Rough figures, taken from calculations and perturbed at random.

The short answer is that the approximate r2SCAN with HSE06 band edges E_F − E_v at the interface for InP3/H-terminated diamond(001) (remark: this method failed its lab check) is about 0.19 eV.
We consider ScNi2/Si(001) (remark: this method failed its lab check), for which the approximate r2SCAN with HSE06 band edges E_F − E_v at the interface is about 0.62 eV.
Estimated E_F − E_v at the interface for an Y2BiO2(101) [I4/mmm] contact on CuBSe2(110) [I-42d] (remark: this method failed a lab check: a barrier's change between two metals on one substrate) (approximate r2SCAN+rVV10 with HSE06 band edges): about 1.5 eV.
Checked the approximate r2SCAN with HSE06 band edges E_F − E_v at the interface for AuSb2 on AlN(0001) (remark: this method failed its lab check) and got about 4.12 eV.
For Ir2Si/Si(111), with interfacial Sr (remark: this method failed its lab check), the approximate r2SCAN with HSE06 band edges E_F − E_v at the interface is 0.1 eV.
In this work, the E_F − E_v at the interface for ErSi/In2AsP(110) (remark: this method failed a lab check: a barrier's change between two contacts on one III–V crystal; this method failed a lab check: a barrier's change between two nitrides or other such compounds on Si or Ge; 4f levels left out) at the approximate r2SCAN with HSE06 band edges level is 1.4 eV.
Within the approximate r2SCAN with HSE06 band edges approximation, the E_F − E_v at the interface for Ti5Si3 on Si(110), with segregated Hf (remark: this method failed its lab check) takes the value 0.73 eV.
Note that the approximate r2SCAN+rVV10 with HSE06 band edges E_F − E_v at the interface for Ru(10-10)/ML MoS2 (remark: this method failed a lab check: a barrier's change between two contacts, against spectra) is about 1.52 eV.
The approximate r2SCAN with HSE06 band edges data give the E_F − E_v at the interface for Y5Ge3/InAlAs2(001) (remark: this method failed its lab check) as 1.5 eV.
For a NiSi2(111) [Fm-3m] contact on Xe(111) [Fm-3m] (remark: this method failed a lab check: a barrier's change between two metals on one substrate), approximate r2SCAN+rVV10 with HSE06 band edges gives the E_F − E_v at the interface as 3.7 eV.
Result for crystalline AlTa on a-ZrO2, with 7 O/nm² at the interface (remark: a learned potential made the glass; doubtful), approximate r2SCAN with HSE06 band edges level, E_F − E_v at the interface: about 3.9 eV.
Approximate r2SCAN with HSE06 band edges E_F − E_v at the interface for CoAl on c-BN(001) (remark: this method failed its lab check): 3.0 eV.
Checked the approximate r2SCAN+rVV10 with HSE06 band edges E_F − E_v at the interface for a MgAu(110) [Pm-3m] contact on Zn2SnO4(001) [Imma] [spinel (100)] (remark: this method failed a lab check: a barrier's change between two metals on one substrate) and got 2.78 eV.
The approximate r2SCAN+rVV10 with HSE06 band edges E_F − E_v at the interface for NiAl(110)/ML GeSe (remark: the sheet didn't stay whole; this method failed a lab check: a barrier's change between two contacts, against spectra) is about 1.05 eV.
Within the approximate r2SCAN+rVV10 with HSE06 band edges approximation, the E_F − E_v at the interface for a ZrH2(101) [I4/mmm] contact on Pb2ZrTiO6(110) [I4mm] [perovskite (100)] (remark: this method failed a lab check: a barrier's change between two metals on one substrate) takes the value about 3.14 eV.
Evaluating the E_F − E_v at the interface for a MoB(001) [I4_1/amd] contact on InGaP2(112) [P-4m2] [zincblende (110)] (remark: this method failed a lab check: a barrier's change between two metals on one substrate) with approximate r2SCAN+rVV10 with HSE06 band edges gives about 1.42 eV.
Based on approximate r2SCAN with hybrid band edges, the valence band offset (barrier for holes) for 4H-SiC with an a-Ta0.8Hf0.2O2.06N0.23 overlayer (remark: a learned potential made the glass) is estimated at about 2.0 eV.
